{"compound": "Y3Ga3TeO12", "space_group": "P63mc, #186", "system": "gallium self-interstitial, in the growth that favours it most", "method": "ML-r2SCAN with HSE06 band edges", "remark": "further charges may be stable", "midgap formation energy [eV]": 2.95}
{"compound": "Fe3Ca on amorphous Al2O3", "method": "ML-r2SCAN", "remark": "a learned potential made the glass", "unrelaxed W_sep [J/m²]": 2.20}
{"compound": "Sr3AlP3", "space_group": "Cmce", "system": "interstitial H, in the growth that favours it most", "method": "ML-r2SCAN+rVV10 with HSE06 band edges", "remark": "further charges may be stable", "midgap formation energy [eV]": 0.95}
{"compound": "Ge–As–Sb–Se glass (36 at.% Ge, 34 at.% As, 3 at.% Sb and 27 at.% Se)", "method": "ML-r2SCAN", "remark": "a learned potential made the glass", "static k value": 19.3}
{"compound": "In3AlP4", "space_group": "P-43m", "system": "Zn on In's site", "method": "ML-r2SCAN with HSE06 band edges", "remark": "further charges may be stable", "ε(0/-) − Ev [eV]": 0.08}
{"compound": "BeNb2S4", "space_group": "Pnnm, #58", "system": "at 300 K", "method": "ML-r2SCAN", "lattice thermal conductivity without isotope scattering [W/(m·K)]": 23.6}
{"compound": "cubic Sc3InN (100)/rhombohedral MgCN2 (01-12) contact", "method": "ML-r2SCAN+rVV10 with HSE06 band edges", "remark": "this method failed a lab check", "Schottky barrier Φn [eV]": 1.52}
{"compound": "Y impurity in Ni at T = 850 K", "method": "ML-r2SCAN", "grain-boundary segregation free energy ΔG_seg [eV]": -1.67}
{"compound": "YZn11Si", "space_group": "C2/m, #12", "method": "ML-r2SCAN", "estimated VBM–CBM gap [eV]": 0.00}
{"compound": "Lu2Br2Cl2O", "space_group": "P42/n, #86", "system": "titanium atom occupying a lutetium lattice site", "method": "an ML model of the study of a defect (r2SCAN, against HSE06's band edges, with one trapped carrier's self-interaction removed)", "remark": "further charges may be stable", "ΔHf of the defect at EF = E_VBM + Eg/2 in its most favorable growth limit [eV]": 1.00}
{"compound": "CaHgSbH", "space_group": "P3m1, #156", "method": "ML-r2SCAN", "effective mass of a hole (m*h) [m₀]": 0.282}
{"compound": "Na8HfZr3O16", "space_group": "Pc, #7", "method": "ML-r2SCAN+rVV10", "bulk elastic modulus [GPa]": 85}
{"compound": "C", "space_group": "P63/mmc", "system": "dilute Co solute", "method": "ML-r2SCAN+rVV10", "solution energy referenced to the solute's elemental chemical potential [eV]": 5.32}
{"compound": "platinum(II) sulfide", "space_group": "P42/m, #84", "method": "ML-r2SCAN", "static εr": 18.6}
{"compound": "Ca7Ta14AgAuO44", "space_group": "P-1, #2", "system": "interchange of one Ta atom and one O atom, charge: 0", "method": "ML-r2SCAN", "site-exchange energy for two neighboring atoms [eV]": 8.37}
{"compound": "MgAg3La5", "space_group": "C2/c, #15", "method": "ML-r2SCAN", "E_f [eV/atom]": -0.18}